Machine-learning estimates, not calculations

quartz (silicon dioxide) (P3₂21, No. 154), complex formed by an interstitial chromium atom and calcium on the silicon site (Crᵢ–Ca_Si) by ML-predicted HSE06 hybrid DFT => Eb (neutral defects, isolated defects minus complex) 6.13 eV
3C-silicon carbide, complex formed by indium on the carbon site and calcium on the silicon site (In_C–Ca_Si) by surrogate HSE06 hybrid DFT => Eb (EF = Ev + Eg/2, isolated defects minus complex) 2.47 eV